- KU(BO3)2 [P2/m, no. 10]: ML-r²SCAN rigidity modulus 28.6 GPa
- AsP3O9 [Cc, no. 9]: ML-r²SCAN hole effective mass mh* 7.0 m_e
- La8P3OS4 [Pbca, no. 61]: ML-r²SCAN (remark: without LO-TO splitting) highest-frequency Γ mode without LO–TO splitting 334 1/cm
- tetragonal double perovskite Sr2GaSbO6, aluminum substitutional on antimony: ML-HSE (remark: further charges may be stable) (+/0) charge transition level above the VBM 0.62 eV
- In0.4375Al0.5625As0.4375P0.5625/In0.125Ga0.875As on GaAs(001): ML-HSE06 + spin-orbit coupling (remark: this method failed a lab check) conduction band offset Ec(In0.125Ga0.875As) − Ec(In0.4375Al0.5625As0.4375P0.5625) -0.34 eV
- ZrNbAl(10-10) [P63/mmc, no. 194]: ML-r²SCAN electron work function 3.70 eV
- Ta2Ni3Zn [P63/mmc, no. 194]: ML-r²SCAN rigidity modulus 96 GPa
- MgZn7Cd8S16 [C2], temperature: 300: ML-r²SCAN κL (avg., isotopically pure, 300 K, r2SCAN-BTE) 7.5 W/(m K)